ML estimates (not first-principles results)

## bcc W(110)/Bi₂Se₃(0001) Schottky contact
ML-r2SCAN+rVV10 with HSE06 band edges results
remark: this method failed a lab check
electron barrier: -0.58 eV

## Sr₂ScPt₂ (#127)
ML-r2SCAN results
plasma frequency: 2.65 eV